Properties predicted by machine learning for known or invented materials (not first-principles results)

ML-r²SCAN predicts that Ni13Ge3 [Pm-3m, No. 221] has a direction-averaged coefficient of linear thermal expansion (CLTE) at 300 K of 12.0 ppm/°C.
ML-r2SCAN, quasi-harmonic to first order predicts that ZrGe2N4 [P-3m1, No. 164] has a mean linear thermal expansion coefficient at 300 K from r2SCAN of 5.5 ppm/°C.
ML-r2SCAN, quasi-harmonic to first order gives Mg3CBi [Pm-3m, No. 221] a mean linear thermal expansion coefficient at 300 K from r2SCAN of 14.0 ppm/°C.
ML-r2SCAN+rVV10 gives ordered GaSb0.5As0.5 [P-4m2, No. 115] a direction-averaged coefficient of linear thermal expansion (CLTE) at 300 K of 6.6 ppm/°C.
ML-r2SCAN, quasi-harmonic to first order gives ScSrO [P4/nmm, No. 129] a mean linear thermal expansion coefficient at 300 K from r2SCAN of 13.6 ppm/°C.
ML-r2SCAN, quasi-harmonic to first order gives Ga5V12Ti8C15 [P6_3/mmc, No. 194] a mean linear thermal expansion coefficient at 300 K from r2SCAN of 6.7 ppm/°C.
ML-r2SCAN, quasi-harmonic to first order predicts that Ir2Sn2Zn2CaSr [P3m1, No. 156] has a mean linear thermal expansion coefficient at 300 K from r2SCAN of 12.6 ppm/°C.
ML-r2SCAN, quasi-harmonic to first order gives Cr2V2C3 [R-3m, No. 166] a mean linear thermal expansion coefficient at 300 K from r2SCAN of 6.4 ppm/°C.
ML-r2SCAN, quasi-harmonic to first order predicts that AuAgPt [P3m1, No. 156] has a mean linear thermal expansion coefficient at 300 K from r2SCAN of 14.8 ppm/°C.
ML-r2SCAN, quasi-harmonic to first order predicts that Ta24Sr3SiO44 [P-1, No. 2] has a mean linear thermal expansion coefficient at 300 K from r2SCAN of 5.0 ppm/°C.
ML-r²SCAN gives AgB4 [Pnma, No. 62] a direction-averaged coefficient of linear thermal expansion (CLTE) at 300 K of 6.7 ppm/°C.
ML-r2SCAN, quasi-harmonic to first order predicts that CoZnP2O7 [C2, No. 5] has a mean linear thermal expansion coefficient at 300 K from r2SCAN of 6.9 ppm/°C.
ML-r2SCAN+rVV10, quasi-harmonic to first order predicts that NiZn2CuS4 [P4/nmm, No. 129] has a mean linear thermal expansion coefficient at 300 K from r2SCAN of 7.1 ppm/°C.
ML-r2SCAN, quasi-harmonic to first order gives CeCuO2 [R-3m, No. 166] a mean linear thermal expansion coefficient at 300 K from r2SCAN of 3.8 ppm/°C.
ML-r²SCAN gives NiF2 [Fm-3m, No. 225] a direction-averaged coefficient of linear thermal expansion (CLTE) at 300 K of 12.9 ppm/°C.
ML-r2SCAN, quasi-harmonic to first order gives UTaC2 [R-3m] a mean linear thermal expansion coefficient at 300 K from r2SCAN of 5.3 ppm/°C.
ML-r²SCAN gives Be16ZrGe15As32 [P-4, No. 81] a direction-averaged coefficient of linear thermal expansion (CLTE) at 300 K of 5.8 ppm/°C.
ML-r²SCAN predicts that Cu5Sn [C2/m] has a direction-averaged coefficient of linear thermal expansion (CLTE) at 300 K of 19.2 ppm/°C.
ML-r²SCAN gives RhPd3Cu9FeMn6 [Cm, No. 8] a direction-averaged coefficient of linear thermal expansion (CLTE) at 300 K of 13.9 ppm/°C.
ML-r²SCAN predicts that Mg3K6Si2Ge3 [R-3, No. 148] has a direction-averaged coefficient of linear thermal expansion (CLTE) at 300 K of 23.6 ppm/°C.
ML-r²SCAN gives ZnTiGe3 [I4mm, No. 107] a direction-averaged coefficient of linear thermal expansion (CLTE) at 300 K of 14.8 ppm/°C.
ML-r²SCAN gives SnCu9Al2Ti12 [R-3m, No. 166] a direction-averaged coefficient of linear thermal expansion (CLTE) at 300 K of 10.7 ppm/°C.
ML-r²SCAN gives Y3Ga17Co6B6C3 [Cmcm] a direction-averaged coefficient of linear thermal expansion (CLTE) at 300 K of 10.4 ppm/°C.
ML-r2SCAN, quasi-harmonic to first order predicts that MnGe23O48 [C2, No. 5] has a mean linear thermal expansion coefficient at 300 K from r2SCAN of 5.9 ppm/°C.
ML-r²SCAN predicts that Cu4Nb7MnB28 [Pm-3m, No. 221] has a direction-averaged coefficient of linear thermal expansion (CLTE) at 300 K of 7.0 ppm/°C.
ML-r2SCAN, quasi-harmonic to first order gives Li3YSc2As6O21 [C2] a mean linear thermal expansion coefficient at 300 K from r2SCAN of 7.6 ppm/°C.
ML-r2SCAN+rVV10, quasi-harmonic to first order gives Pt3PdS4 [P4_2/m, No. 84] a mean linear thermal expansion coefficient at 300 K from r2SCAN of 5.1 ppm/°C.
ML-r2SCAN, quasi-harmonic to first order gives RhMg13 [P-3m1, No. 164] a mean linear thermal expansion coefficient at 300 K from r2SCAN of 18.5 ppm/°C.
ML-r2SCAN, quasi-harmonic to first order predicts that BaSrPt3O8 [P-1] has a mean linear thermal expansion coefficient at 300 K from r2SCAN of 6.6 ppm/°C.
ML-r2SCAN, quasi-harmonic to first order gives Pb2Re2IBrO8 [P2_1/c, No. 14] a mean linear thermal expansion coefficient at 300 K from r2SCAN of 19.0 ppm/°C.
ML-r2SCAN, quasi-harmonic to first order gives Mn4RhTe8 [F-43m, No. 216] a mean linear thermal expansion coefficient at 300 K from r2SCAN of 13.7 ppm/°C.
ML-r2SCAN, quasi-harmonic to first order gives SrBaSF2 [Amm2, No. 38] a mean linear thermal expansion coefficient at 300 K from r2SCAN of 16.4 ppm/°C.